Estimates, from a fitted model

Columns: ML-estimated volume per atom V₀ [Å³]; ML-estimated polycrystalline shear modulus [GPa]
Cr2HO7Rb = 15.33 9.6
Ca5Sc6Ge3O20 = 11.96 71
Mo3Ru = 15.17 108
Cd6F33Rh3Te2 = 13.98 17.4
MnO12P4Rb2 = 14.71 25.8
As3Ti5 = 16.14 70
F7H8N2Ta = 9.03 11.9
As2F6K2O4Se = 15.74 11.7
Ag6Ge2MgO11Se = 13.72 22.5
Na3AgMo2H12O14 = 10.69 12.1
CI3N2O3S2Te2 = 24.7 7.0
AsBCsH5 = 16.00 6.3
Al3GdHo4O12 = 11.73 96
YH5C4BrN2O7 = 11.84 13.4
Ca5Ga5Sb = 25.2 31.1
CsH2ClO5 = 14.90 6.7
Al2Ga4S9 = 21.5 25.2
NaO6RbTa2 = 12.87 116
AsCs3P3S9 = 29.5 6.7
Sr2SiGeN4 (P21) = 13.82 57
Br4CoCs = 34.4 5.1
B3BiZn4O10 = 11.26 38.7
C2Gd4O7S3 (I4_1/amd, no. 141) = 14.69 42.9
GaMg2N4P = 10.99 95
GeHoPt = 18.89 58
Cu3Sb2Sr = 20.7 25.1
Cd3KO27P9Pb = 13.34 31.8
Sr7Tl3S5 = 30.2 21.9
Ba0.96Sr0.04Ti0.5Zr0.5O3 = 13.74 101
CoSnY = 20.3 49.5
AgIn2Y = 22.7 35.4
Ba8O6Zr = 30.4 14.3